Surrogate-model predictions

wurtzite BeO in P63mc, B on Be's site next to Mg on Be's site
functional: ML-estimated HSE06 hybrid DFT
remark: shallow levels aren't counted
transition level above valence band (-1/-3): 8.28 eV

rutile tin(IV) oxide, Sc_Sn-Nᵢ associate
functional: surrogate HSE06 hybrid DFT
remark: shallow levels aren't counted
transition level above valence band (+1/0): 1.83 eV

BN in F-43m, Be on B's site next to Li on B's site
functional: ML-predicted HSE06 hybrid DFT
remark: shallow levels aren't counted
transition level above valence band (0/-1): 0.92 eV

zinc-blende SiGe in F-43m, B on Si's site next to Cd on Ge's site, an ordered alloy
functional: ML-estimated HSE06 hybrid DFT
remark: shallow levels aren't counted
transition level above valence band (-2/-3): 1.03 eV

4H-carborundum, Cu_C-F_C associate
functional: surrogate HSE06 hybrid DFT
remark: shallow levels aren't counted
transition level above valence band (+1/0): 1.26 eV

m-hafnium dioxide, As_Hf-Sr_Hf associate
functional: ML-HSE06 hybrid DFT
remark: shallow levels aren't counted
transition level above valence band (+1/-1): 1.18 eV

cubic calcium difluoride, Mg_Ca-Si_Ca associate
functional: ML-HSE06 hybrid DFT
remark: shallow levels aren't counted
transition level above valence band (0/-2): 8.45 eV

rhombohedral perovskite lanthanum aluminum oxide, B_La-Ga_La associate
functional: ML-predicted HSE06 hybrid DFT
remark: shallow levels aren't counted
transition level above valence band (+3/+2): 0.19 eV

wurtzite gallium mononitride in P6₃mc, #186, F_N-Mo_Ga associate
functional: ML-estimated HSE06 hybrid DFT
remark: shallow levels aren't counted
transition level above valence band (+4/+3): 0.65 eV

low quartz (silicon(IV) oxide), N_O-Sc_Si associate
functional: surrogate HSE06 hybrid DFT
remark: shallow levels aren't counted
transition level above valence band (+3/+2): 0.76 eV

2H-molybdenum(IV) sulfide, Ti_Mo-Liᵢ associate
functional: surrogate HSE06 hybrid DFT
remark: shallow levels aren't counted
transition level above valence band (0/-1): 0.19 eV

zinc-blende gallium monoarsenide, C_Ga-Naᵢ associate
functional: surrogate HSE06 hybrid DFT
remark: shallow levels aren't counted
transition level above valence band (+2/0): 0.81 eV